{"compound": "Sr4Ti3O10", "space_group": "P1", "method": "ML-DFT (r2SCAN)", "elastic tensor component C13 [GPa]": 83}
{"compound": "Ga6 In5 V1", "space_group": "Cmmm, No. 65", "method": "ML-DFT (r2SCAN)", "elastic tensor component C13 [GPa]": 46}
{"compound": "Ba2 Ca1 N3 Ni12", "space_group": "R-3m, No. 166", "method": "ML-DFT (r2SCAN)", "elastic tensor component C13 [GPa]": 77}
{"compound": "Y2CoAgC", "space_group": "P4/mmm", "method": "ML-DFT (r2SCAN)", "elastic tensor component C13 [GPa]": 43}